Machine-learning estimates, not calculations

{"compound": "HfSiO4", "space_group": "I41/amd", "system": "vanadium migration by the interstitial mechanism, zircon-type, charge 0", "method": "surrogate hybrid DFT (HSE06)", "migration barrier [eV]": 0.86}